Estimates, from a fitted model

For each compound: ML-estimated energy gap [eV]; ML-estimated high-frequency permittivity; ML-estimated room-temperature thermal conductivity [W/(cm K)]
Rb2Hg0.8Zn0.2O2 | 3.05 3.00 0.011
Ga6Te10Sn | 1.12 9.2 0.011
Tb2BiNbO7 | 3.14 5.0 0.010
Cs2HgS2 | 3.31 3.75 0.0063
CsCu | 2.35 5.4 0.041
Ba2FeNb0.85Ta0.15O6 | 2.14 5.3 0.030
K3Ba2CoNi3Cl15 | 3.30 2.97 0.010
P-3m1 Sr0.1Ca0.9Zn2Sb2 | 0.26 13.2 0.021
Cs4CoI6 | 3.00 3.20 0.0053
CuWO2 | 1.93 7.3 0.064
K2EuSiO4 | 2.84 2.82 0.023
AgPrS2 | 2.07 7.3 0.010
Dy3GaS5.52Te0.48 | 2.35 6.3 0.012
Zn0.96Cu0.04O | 3.18 3.76 0.19
RbSn5BO12 | 3.68 3.39 0.030
K3Nb2SbSe11 | 1.47 6.5 0.0068